Estimated by a model fitted to DFT

compound; symmetry; case; method; result
corundum (Al2O3); -; complex formed by Te incorporated on the O sublattice and a F interstitial defect (Te_O–F_i); ML-predicted HSE06; E_bind for EF at the VBM (> 0 is attractive) 1.51 eV
beta-Ga2O3; C2/m, monoclinic; complex formed by In incorporated on the Ga sublattice and Se incorporated on the O sublattice (In_Ga–Se_O); estimated HSE06; E_bind for In_Ga[0] + Se_O[2+] -> (In_Ga–Se_O)[2+] (> 0 is attractive) -0.08 eV
w-AlN; -; complex formed by C incorporated on the Al sublattice and Ga incorporated on the N sublattice (C_Al–Ga_N); estimated HSE06; E_bind for C_Al[1+] + Ga_N[1+] -> (C_Al–Ga_N)[2+] (> 0 is attractive) 2.38 eV
alpha-quartz SiO2; P3221, trigonal; complex formed by C incorporated on the Si sublattice and Fe incorporated on the Si sublattice (C_Si–Fe_Si); surrogate HSE06; E_bind for neutral defects (> 0 is attractive) 0.69 eV
wurtzite GaN; P63mc, hexagonal; complex formed by Mn incorporated on the Ga sublattice and Mn incorporated on the Ga sublattice (Mn_Ga–Mn_Ga); surrogate HSE06; E_bind for neutral defects (> 0 is attractive) 0.56 eV